{"compound": "Bi3SbTe6", "space_group": "P21/m", "system": "(10-3) surface, from the bulk band edges", "method": "ML-HSE06", "VBM depth below vacuum [eV]": 5.18}